ML-r2SCAN+rVV10 with HSE06 band edges predicts that rhombohedral LaAlO3 (10-11) with a hexagonal Nb5N6 (0001) overlayer, fit 3 (remark: this method failed a lab check) has an electron barrier of 0.90 eV.
ML-r2SCAN+rVV10 with HSE06 band edges predicts that tetragonal Cu2CdSiTe4 (001) with a body-centered tetragonal In (110) overlayer (remark: this method failed a lab check) has an electron barrier of 0.45 eV.
ML-r2SCAN+rVV10 with HSE06 band edges predicts that tetragonal ZnSiAs2 (110) with a hexagonal Ru (0001) overlayer (remark: this method failed a lab check) has an electron barrier of 0.77 eV.
ML-r2SCAN+rVV10 with HSE06 band edges gives cubic PbS (100) with a cubic SrMg (100) overlayer (remark: this method failed a lab check) an electron barrier of -0.12 eV.
ML-r2SCAN+rVV10 with HSE06 band edges gives monoclinic V2O5 (001) with a tetragonal MnIr (110) overlayer (remark: this method failed a lab check) an electron barrier of 0.30 eV.
ML-r2SCAN+rVV10 with HSE06 band edges gives monoclinic BiSe2 (100) with a tetragonal MoO2 (100) overlayer (remark: this method failed a lab check) an electron barrier of 0.67 eV.
ML-r2SCAN+rVV10 with HSE06 band edges gives tetragonal NiSi3P4 (100) with a tetragonal NbAs (001) overlayer (remark: this method failed a lab check) an electron barrier of 0.59 eV.
ML-r2SCAN+rVV10 with HSE06 band edges predicts that P6/mmm BaAg5(0001) on Cmc21 Gd3GaO6(110) (remark: this method failed a lab check; 4f levels left out) has an electron barrier of 1.76 eV.